## Al (100) (Fm-3m)/NaYS2 (10-14) (R-3m)
ML-r²SCAN+rVV10 results
remark: this method failed a lab check
work of separation: 0.6 J/m²

## monoclinic Ag2TaNbO6 (P2, #3)
ML-HSE06 results
estimated band gap: 3.3 eV

## orthorhombic AlCr8N11 (Cmcm, #63)
ML-r²SCAN, quasi-harmonic to first order results
mean linear thermal expansion at 300 K by r2SCAN: 6 10⁻⁶/K

## Hf3AlN (001) (Cmcm) on Na2Se (111) (Fm-3m), coincidence cell 2
ML-r²SCAN+rVV10 with HSE06 band edges results
remark: this method failed a lab check
electron barrier: 0.1 eV